Surrogate-model predictions

- C in Fd-3m, Y migration by the interstitial mechanism, diamond-cubic, charge +3: ML-predicted r2SCAN meta-GGA migration barrier 2.71 eV
- HfZrO₄ in Pc, complex formed by Ga substituting for Zr and Sb substituting for Hf, alloy with ordered site occupancy: ML-HSE06 hybrid DFT complex binding energy (> 0 is attractive) for Ga_Zr× + Sb_Hf• ⇌ (Ga_Zr–Sb_Hf)• 0.19 eV
- monoclinic HfO2 in P21/c, Be on Hf's site next to Y on Hf's site: estimated HSE06 hybrid DFT (remark: shallow levels aren't counted) transition level ε(-1/-3) measured from the VBM 1.92 eV
- wurtzite GaN in P63mc, interstitial Cu next to interstitial N: ML-estimated HSE06 hybrid DFT complex binding energy (> 0 is attractive) for Cuᵢ• + Nᵢ′ ⇌ (Cuᵢ–Nᵢ)× 1.64 eV
- SiC in F-43m, W migration by the vacancy mechanism, 3C, on C's site, paired with a vacancy of C, charge 0: ML-estimated r2SCAN meta-GGA migration barrier 5.21 eV
- zinc-blende ZnSe, complex formed by C substituting for Zn and a native Se interstitial: ML-predicted HSE06 hybrid DFT complex binding energy (> 0 is attractive) for C_Zn′′ + Seᵢ× ⇌ (C_Zn–Seᵢ)′′ 1.5 eV
- diamond cubic Si in Fd-3m, Y on Si's site next to interstitial Mn: ML-HSE06 hybrid DFT complex binding energy (> 0 is attractive) for Y_Si× + Mnᵢ• ⇌ (Y_Si–Mnᵢ)• 1.33 eV
- rock-salt MgO, complex formed by F substituting for O and an O-site vacancy: ML-HSE06 hybrid DFT complex binding energy (> 0 is attractive) for EF = Ev + Eg/2 -0.42 eV
- alpha-SnO in P4/nmm, C on O's site next to Na on Sn's site: ML-HSE06 hybrid DFT (remark: shallow levels aren't counted) transition level ε(+3/-1) measured from the VBM 0.59 eV
- diamond-cubic Ge in Fd3̄m, complex formed by substitutional Te and a F interstitial: estimated HSE06 hybrid DFT complex binding energy (> 0 is attractive) for Te_Ge•• + Fᵢ′ ⇌ (Te_Ge–Fᵢ)• 0.79 eV
- alpha-BeO, complex formed by F substituting for O and a N interstitial: ML-predicted HSE06 hybrid DFT complex binding energy (> 0 is attractive) for F_O• + Nᵢ•• ⇌ (F_O–Nᵢ)••• -1.15 eV
- alpha-quartz SiO₂ in P3₂21, complex formed by I substituting for O and a Cr interstitial: surrogate HSE06 hybrid DFT (remark: shallow levels aren't counted) transition level ε(0/-1) measured from the VBM 7.14 eV